Compound  Symmetry  Method  Remark  top zone-centre optical mode [cm^-1]
Mg2ScVFeO7  Pc  ML-r2SCAN+U  without LO-TO splitting  728